Approximate values: calculated results with some random noise added.

Our approximate r2SCAN+rVV10 with HSE06 band edges estimate of the hole barrier from RuSi into ZnCO₃ for cubic RuSi(100) deposited on rhombohedral ZnCO₃(101̄4) is about 3.12 eV.
Estimated hole barrier from YOF into Si for rhombohedral YOF(0001) deposited on cubic Si(111) (approximate r2SCAN+rVV10 with HSE06 band edges): -2.0 eV.
With the approximate r2SCAN+rVV10 with HSE06 band edges functional, the hole barrier from Cu₂CdGeS₄ into CaS for orthorhombic Cu₂CdGeS₄(010) deposited on cubic CaS(100) works out to about 0.9 eV.
Approximate r2SCAN+rVV10 with HSE06 band edges puts the hole barrier from ZrSe₃ into RuSi for monoclinic ZrSe₃(001) deposited on cubic RuSi(110) at -0.50 eV.
According to approximate r2SCAN+rVV10 with HSE06 band edges, the hole barrier from Te₃SeO₈ into RuSi for triclinic Te₃SeO₈(001) deposited on cubic RuSi(110) equals -1.9 eV.
